| Crystal | Space group | System | Functional | Remark | Ionisation energy [eV] |
|---|---|---|---|---|---|
| triclinic S4 Sn1 Sr2 (111) | P1, #1 | - | ML-r2SCAN+rVV10 | - | 5.25 |
| Mg2Al12CdTe3As12 | C2/m | (110) surface | ML-r2SCAN+rVV10 | - | 5.42 |
| Ga4AsP3 | I-42m | (102) surface | ML-r2SCAN | - | 5.47 |
| rhombohedral Ba2 S1 Se1 (11-20) | R3m, #160 | - | ML-r2SCAN+rVV10 | - | 4.33 |
| rhombohedral Ca1 Sc2 Se4 (0001) | R-3m, #166 | - | ML-r2SCAN+rVV10 | - | 6.76 |
| rhombohedral Al1 In1 N2 (10-14) | R3m, #160 | - | ML-r2SCAN | - | 5.14 |
| rhombohedral F6 Hg1 Ir1 (4-3-11) | R-3, #148 | - | ML-r2SCAN | - | 7.52 |
| monoclinic H2 K2 Po1 (010) | C2/c, #15 | - | ML-r2SCAN+rVV10 | - | 4.12 |
| YZrONS | P-3m1 | (0001) surface | ML-r2SCAN | - | 6.38 |
| orthorhombic Cs1 K1 S3 Ti1 (010) | Immm, #71 | - | ML-r2SCAN | - | 4.35 |
| tetragonal Ba1 Gd2 O5 Pd1 (311) | P4/mbm, #127 | - | ML-r2SCAN | - | 4.20 |
| monoclinic Ba7 Cd1 Ga32 O56 (11-2) | C2, #5 | - | ML-r2SCAN+rVV10 | - | 6.11 |
| trigonal Ag1 La1 S4 Zn2 (0001) | P-3m1, #164 | - | ML-r2SCAN+rVV10 | - | 5.28 |
| orthorhombic Ba1 Co1 Cs1 Se3 (101) | Fddd, #70 | - | ML-r2SCAN | - | 4.06 |
| tetragonal Cd4 Mg1 Te5 (210) | I-4, #82 | - | ML-r2SCAN | - | 5.67 |
| orthorhombic O4 Rb1 Sr1 V1 (101) | Pnma, #62 | - | ML-r2SCAN+rVV10 | - | 5.23 |
| tetragonal Cs2 Pd1 S12 Sn5 (100) | I4/mcm, #140 | - | ML-r2SCAN | - | 5.47 |
| NdBrF2 | P-3m1 | (10-10) surface | ML-r2SCAN | 4f levels left out | 7.48 |
| rhombohedral F8 Mg3 Na2 (0001) | R-3m, #166 | - | ML-r2SCAN | - | 6.95 |
| orthorhombic Ca1 Mg1 Si1 (101) | Pnma, #62 | - | ML-r2SCAN | - | 2.83 |
| tetragonal Bi2 In3 Rb5 Se10 (110) | I4/mcm, #140 | - | ML-r2SCAN+rVV10 | - | 3.70 |
| rhombohedral O8 Sb2 Zn3 (10-11) | R-3m, #166 | - | ML-r2SCAN+rVV10 | - | 7.34 |
| ZnGeF4 | P21/c | (10-4) surface | ML-r2SCAN | - | 7.18 |
| orthorhombic P1 Rh1 S1 (001) | Pbca, #61 | - | ML-r2SCAN+rVV10 | - | 5.66 |